Estimates, from a fitted model

For each compound: ML-estimated E_g [eV]; ML-estimated volume per atom V₀ [Å³]; ML-estimated Young's modulus [gigapascals]; ML-estimated formation enthalpy per atom [eV atom⁻¹]; ML-estimated thermal conductivity [W/(m K)]
Nd2MoO6 = 3.36, 14.02, 126, -3.09, 2.45
MgTiH12O6F6 = 5.12, 9.18, 37.2, -1.81, 1.82
BaLi0.97Na0.03NO3 = 3.32, 14.13, 50.0, -1.76, 1.27
Ti0.9V0.1O2 = 2.80, 10.71, 228, -3.20, 4.19
SrFB = 1.65, 16.69, 95, -2.24, 5.1
RbYCdSe3 = 2.53, 29.6, 41.1, -1.55, 1.09
CsPO3 (cesium metaphosphate) = 7.29, 18.75, 29.8, -2.58, 1.53
Ca2As0.84P1.16S5 (P21) = 2.58, 22.8, 49.3, -1.27, 1.14
RbEu4ClO9 = 2.53, 15.59, 89, -2.65, 2.01
SrTi2(PO5)2 = 3.28, 12.40, 147, -3.03, 2.30
Sr1.9Eu0.1NI = 2.01, 27.3, 63, -1.36, 1.47
NaLi2ClO5 = 7.18, 11.18, 54, -1.29, 1.81
In6Ga5SiPb4S20 = 2.38, 24.2, 47.5, -0.76, 0.84
AlTl3AgP2S12 = 2.19, 25.0, 27.2, -0.45, 0.56
Ce2Li4N7NdW = 2.03, 12.60, 170, -1.18, 3.06
Ta2Pb3S8 = 1.29, 23.1, 47.8, -0.84, 0.88
MgCoP1.95V0.05O7 = 3.78, 10.96, 137, -2.51, 3.53
PSe(SiSe3)·H2Se = 2.55, 22.6, 20.7, -0.25, 1.81
Sr0.999Eu0.001SnO3 = 4.22, 13.07, 216, -2.61, 4.46
Ba2BAs2Br = 1.66, 31.3, 37.9, -1.20, 1.32
K2Br6Pb = 2.24, 33.9, 15.1, -1.28, 0.478
Zn0.25V0.75S4 = 1.40, 22.3, 27.5, -0.55, 1.93
Pt0.95Pd0.05Se2 = 0.91, 20.4, 72, -0.36, 4.67
EuAs2S4 = 1.66, 23.8, 38.9, -0.83, 1.26